# A fitted model's guesses (not simulated directly)

When CuCa<sub>7</sub>O<sub>8</sub> (P-6m2) is calculated with ML-HSE, the formation energy is -2.7 eV atom⁻¹.
When a neutral missing Hf atom (V<sub>Hf</sub>) in Hf<sub>2</sub>Ru (P-3m1) (hafnium-rich environment) is calculated with ML-GGA-PBEsol, the energy of formation is 2.5 eV.
We ran ML-r²SCAN+rVV10 on a neutral missing Se atom (V<sub>Se</sub>) in ordered ZnSe<sub>0.8</sub>Te<sub>0.2</sub> (P3m1) (selenium-rich environment) and found that its energy of formation is 3.6 eV.
When Bi vacancy migration in BiSbS<sub>3</sub> (P2/m) (ion charge: 3, path: the easiest) is calculated with ML-r²SCAN+rVV10 on a learned potential's paths, the migration barrier is 1.2 eV.
When amorphous Al43Ti57 is calculated with ML-r²SCAN with HSE06's shift (remark: a learned potential made the glass; this method failed a lab check), the estimated Tauc-plot optical bandgap is 2.8 eV.
When the ScCu<sub>2</sub> (30-31) surface (P6/mmm) is calculated with ML-r²SCAN, the surface energy is 1.5 J/m2.
When a neutral Ho vacancy in Ho5Os4Ge10 (P4/mbm) (Ho-rich) is calculated with ML-r²SCAN, the energy of formation is 4.3 eV.
When Ge<sub>13</sub>H<sub>12</sub>O<sub>4</sub> (Pna2<sub>1</sub>) is calculated with ML-r²SCAN+rVV10, the electron effective mass m* is 1.2 m_e.